Machine-learning estimates, not calculations

| Crystal | Case | Method | Result |
|---|---|---|---|
| zinc-blende ZnS | first-neighbour pair formed by the Ca_Zn substitutional defect and an extra Cu atom between lattice sites | estimated HSE06 | energy lowering upon pairing, Ca_Zn(0) + Cu_i(+1) → Ca_Zn–Cu_i(+1) 0.24 eV |
| wurtzite GaN | W on the Ga sublattice and Re occupying one Ga site on neighbouring sites | ML-HSE06 | binding energy (positive if they attract) (between neutral defects) 1 eV |